# Learned estimates of DFT results for possibly hypothetical materials

Crystal	Space group	Case	Theory	Remark	Result
tetragonal magnesium indium telluride (MgIn₂Te₄)	I4̄	-	ML-r²SCAN+rVV10	-	κL (avg., isotopically pure, 300 K, r2SCAN-BTE) 3.1 W/m·K
orthorhombic uranium ruthenium boride (URuB₄)	Cmmm	-	ML-DFT (r2SCAN)	-	predicted band gap 0.0 eV
trigonal actinium zirconium tantalum oxide (AcZrTaO₆)	P312	-	ML-PBE0	-	static εr 22
monoclinic ZrTe₂S₆	C2/m	sulfur vacancy defect (Vac_S)	ML-DD-RSH-CAM	further charges may be stable	(+/0) thermodynamic transition level above the valence band edge 0.8 eV
tetragonal scandium zinc arsenide (Sc₃ZnAs₈)	P4/mmm	-	ML-DFT (r2SCAN)	-	G 35 GPa
Cd(0001)/LaScO₃(100) (orthorhombic perovskite type) interface	-	-	ML-r²SCAN+rVV10	this method failed a lab check	work of separation 0.7 J m⁻²
MoSSe monolayer (Se side down)/TiTe₂	-	-	ML-r²SCAN+rVV10 with HSE06 band edges	this method failed a lab check	Schottky barrier height for electrons 1.3 eV
triclinic strontium titanium ruthenium oxide (Sr₆Ti₄Ru₃O₁₂)	P1	neutral oxygen vacancy defect (Vac_O), μ_O at the O-rich limit	ML-DFT (r2SCAN)	-	defect formation enthalpy ΔHf 5.5 eV